Properties predicted by machine learning

Calculations on Ti on Sn's site in Cs2Hg3Sn2 (space group I213) with ML-r2SCAN with HSE06 band edges (remark: further charges may be stable) yield a (0/+) donor level above the valence band of 0.26 eV.

Calculations on SrZn4O5 (space group I-4m2) with ML-r²SCAN yield a low-frequency dielectric constant of 11.3.

With ML-r²SCAN, we obtain for a neutral N monovacancy in PrNa7Ge42N29 (space group P-1, No. 2) (N-rich) a defect formation energy of 1.10 eV.

With ML-r²SCAN, we obtain for CoMoB metallic glass (atomic ratio Co:Mo:B = 64:10:26) (remark: a learned potential made the glass) a density of 8.46 g/cm3.

With ML-r2SCAN+rVV10 with HSE06 band edges, we obtain for a Cr(110)/Zr-terminated SrZrO3(010) stack a ΦBn of 1.39 eV.

Calculations on BaTh2Te5 (space group P21/c) with ML-HSE yield a predicted energy band gap of 1.24 eV.

With ML-r²SCAN, we obtain for NH4LiSrF4 (space group Pna2_1, No. 33) a low-frequency dielectric constant of 7.4.

With ML-r2SCAN+rVV10 with HSE06 band edges, we obtain for interstitial Mg in Mg2HgS3 (space group P-3m1, No. 164) (remark: further charges may be stable) a (0/+) donor level above the valence band of 1.83 eV.

Calculations on I-42d MgGeAs2(110) on Pbca HfO2(001) with ML-r2SCAN+rVV10 with HSE06 band edges yield a valence-band offset (MgGeAs2 minus HfO2) of 3.76 eV.

With ML-r2SCAN+rVV10 with HSE06 band edges, we obtain for Ia-3 Pr2O3(110) on Pnma SrGd2O4(001) (remark: 4f levels left out) a valence-band offset (Pr2O3 minus SrGd2O4) of -0.10 eV.

With ML-r2SCAN with HSE06's shift, we obtain for a-Si–Al–O–N (31.2 at.% Si, 8.3 at.% Al, 32.1 at.% O and 28.5 at.% N) (remark: a learned potential made the glass; this method failed a lab check) a predicted Tauc gap of 5.26 eV.

With ML-HSE, we obtain for Cu2SiS3 (space group I23, No. 197) a predicted energy band gap of 2.57 eV.

Calculations on Pd6SbO12 (space group R-3, No. 148) with ML-r²SCAN yield a ħω_p of 1.42 eV.

Calculations on Zn2Pt3O8 (space group R-3m) with ML-HSE yield a predicted energy band gap of 2.91 eV.

Calculations on Ba2CeThO6 (space group P21/c) with ML-r²SCAN (remark: without LO-TO splitting) yield an ω_max(Γ) of 666 cm^-1.

With ML-r²SCAN, we obtain for a pair of Y_In and In_Y antisite defects in Y5In3O12 (space group Ia-3d, No. 230) (charge: 0) a formation energy of a pair of neighbouring anti-site defects of 0.60 eV.